La3MnGaS7 (#173) was studied in ML-DFT (r2SCAN), where its ε_∞ (r2SCAN) equals 6.57.
Within ML-DFT (r2SCAN), HgCd4Ga2Se8 (#3) is found to have an ε_∞ (r2SCAN) of 6.96.
Within ML-hybrid DFT (HSE06), Ni3Te2WO12 (I4/mmm) is found to have a high-frequency dielectric constant of 4.22.
MgBe2ZnW3O13 (#65) was studied in ML-r2SCAN and HSE06, where its high-frequency dielectric constant equals 4.51.
KB3Se5 (#33) was studied in ML-DFT (r2SCAN), where its ε_∞ (r2SCAN) equals 4.86.
Ni3VO4 (Cmmm) was studied in ML-PBEsol+U, where its high-frequency dielectric constant equals 7.06.
Na2SrCaSi5O13 (#132) was studied in ML-hybrid DFT (HSE06), where its high-frequency dielectric constant equals 2.46.
Within ML-r2SCAN and r2SCAN+rVV10, HfZnGeCF10 (#15) is found to have a high-frequency dielectric constant of 2.29.
Mg2Tl2SeS4 (P-3m1) was studied in ML-DFT (r2SCAN), where its ε_∞ (r2SCAN) equals 7.22.
potassium ferrite (KFeO2) (#33) was studied in ML-DFT (r2SCAN), where its high-frequency dielectric constant equals 3.58.
Within ML-hybrid DFT (HSE06), C10H8CuN2O6PV (#2) is found to have a high-frequency dielectric constant of 3.05.
Within ML-r2SCAN+U and HSE06, LiW2O6 (C2/m) is found to have a high-frequency dielectric constant of 5.25.
manganese pyrophosphate (Mn2P2O7) (#12) was studied in ML-PBEsol+U, where its high-frequency dielectric constant equals 3.17.
BaLaAgSe2S (#63) was studied in ML-r2SCAN and r2SCAN+rVV10, where its high-frequency dielectric constant equals 6.26.
SrLaYHfO6 (#4) was studied in ML-hybrid DFT (HSE06), where its high-frequency dielectric constant equals 3.95.
Li12CdNb14O42 (#1) was studied in ML-DFT (r2SCAN), where its high-frequency dielectric constant equals 4.89.